Surrogate-model predictions

CuAu-type InGaAs2, Ag atom occupying an In site paired with a vacant As site, an ordered alloy by ML-HSE06 => neutral complex dissociation energy 1.43 eV